# Properties predicted by machine learning for possibly hypothetical materials

| crystal | space group | system | method | remark | result |
|---|---|---|---|---|---|
| amorphous Zn0.6Er0.4O0.73N0.31 on 4H-SiC | - | - | ML-r²SCAN with hybrid band edges | a learned potential made the glass; this method failed a lab check; 4f levels left out | barrier height for electrons going from the semiconductor to the insulator -1.20 eV |
| molybdenum phosphide (10-10)/germanium difluoride (011) stack | - | - | ML-r²SCAN+rVV10 with HSE06 band edges | this method failed a lab check | barrier height ΦBn 3.03 eV |
| Ba2CoGeO4 | Pc | - | ML-r²SCAN+U | - | hole effective mass 7.0 m₀ |
| β-AlGaO3/β-Al1.5In0.25Ga0.25O3 on β-Al1.25Ga0.75O3(010) | - | - | an ML model of a dielectric-dependent hybrid with spin–orbit coupling | this method failed a lab check | barrier height for electrons going from the first layer to the second layer -0.21 eV |
| K6Li6Mn7TeF30 | I-43m | - | ML-r²SCAN+U | - | compression modulus 55 GPa |
| As2Te3 | Pnma | As vacancy | ML-HSE | further charges may be stable | E(+1/0) - E_VBM 0.33 eV |
| bcc ruthenium metal | - | isolated Ta solute atom | ML-r²SCAN | - | solution energy relative to the elemental solute -1.27 eV |
| zirconium silicon sulfide contact to ML molybdenum diselenide | - | - | ML-r²SCAN+rVV10 | - | work of adhesion W_adh for rigid separation 0.30 J m-2 |
| Al3SiS2(051) | Immm | - | ML-r²SCAN | - | vacuum work function 4.18 eV |
| indium oxide fluoride | P4/nmm | indium self-interstitial, in the growth that favours it most | ML-r²SCAN with HSE06 band edges | further charges may be stable | defect formation enthalpy with the Fermi energy at midgap 0.41 eV |
| Gd2Co3Cu4 | P4mm | - | ML-r²SCAN | - | formation energy per atom -0.07 eV per atom |
| ScMo2O6 | P21 | - | ML-r²SCAN+U | - | shear modulus of elasticity 94 GPa |
| stack of two SbPO4 monolayers | - | - | ML-r²SCAN+rVV10 | this method failed a lab check | work of separation 0.381 J m-2 |
| Sc3Si5 on N-terminated diamond(001) | - | - | ML-r²SCAN with HSE06 band edges | this method failed a lab check | barrier height ΦBn 3.23 eV |
| Al0.25Ga0.75As/Al0.5Ga0.5As0.8125Sb0.1875, coherently strained to (001)-oriented GaAs | - | - | ML-HSE06 with spin–orbit coupling | this method failed a lab check | barrier height for electrons going from the first layer to the second layer 0.12 eV |
| β-Ga2O3/β-AlGaO3, coherently strained to (010)-oriented β-Al1.5In0.25Ga0.25O3 | - | - | an ML model of a dielectric-dependent hybrid with spin–orbit coupling | this method failed a lab check | barrier height for electrons going from the first layer to the second layer 1.14 eV |